Neither calculated nor measured, every value below is a machine-learned model's estimate of what the named method would find. Some random noise has been added.

Applied to O on Si's site next to interstitial Hf in zinc-blende SiGe (F-43m, an ordered alloy), ML-HSE gives the pairing energy (neutral pair from neutral constituents, energy released on pairing) as 3.4 eV.
For a vacancy decorated with one Be and two B on adjacent substitutional sites in diamond cubic Si (Fd-3m), the ML-HSE total association energy (energy released when the vacancy and all dopants come together, all species neutral) is about 2.7 eV.
For zinc at an interstitial site complexed with tantalum replacing silicon in zinc-blende Si0.5Ge0.5 (compositionally ordered alloy), we find the ML-HSE binding energy of the complex (energy cost of separating the pair) for neutral defects to be about 2.8 eV.
With the ML-HSE functional, the E_bind for neutral defects (isolated defects minus complex) for Fe on Ge's site next to interstitial Ru in diamond-cubic Ge (Fd-3m) works out to about 1.7 eV.
We consider a Re–Na defect pair (Re(Ge)–Na(Ge)) in α-germanium, for which the ML-HSE binding energy for neutral defects (positive = bound) is 1.95 eV.
ML-HSE | a Ca–Ti defect pair (Ca_{Ge}–Ti_{Ge}) in diamond-cubic germanium | binding energy E_b for neutral pair from neutral constituents (positive = bound) | 1.8 eV
The ML-HSE functional places the E_bind for neutral defects (positive = bound) for a pair made of the N interstitial and substitutional W in germanium at 2.76 eV.
For the pair binding energy (neutral defects, positive means attraction) of a Sn_Ge-Fe_i pair in zinc-blende Si0.5Ge0.5 (alloy in an ordered configuration), ML-HSE yields 0.2 eV.
Modelling a cluster of three B substituted next to a vacancy in diamond-cubic germanium (Fd$\bar{3}$m) with the Cl_i defect attached with ML-HSE, one finds that the trapping energy (energy released when the neutral cluster binds one more neutral interstitial) is 4.5 eV.
We report the ML-HSE binding energy (neutral pair from neutral constituents, energy released on pairing) for Bi on Ge's site next to interstitial Li in diamond-cubic Ge (Fd-3m) as 0.3 eV.
Within the ML-HSE approximation, the total binding energy (fully separated minus clustered, neutral charge states throughout) for a monovacancy with one Ga and two As substituted in its first shell in Si takes the value about 4.4 eV.
Note on the Cu_Ge-La_Ge complex in zinc blende Si₀.₅Ge₀.₅ (ordered alloy): binding energy (positive if they attract) (between neutral defects) with ML-HSE is 1.29 eV.
Question: For the (C_Ge–Ta_i) defect complex in zinc blende GeSi (F-43m, ordered mixed crystal), what is the pair binding energy (positive = bound) for neutral defects in ML-HSE? Answer: 0.38 eV.
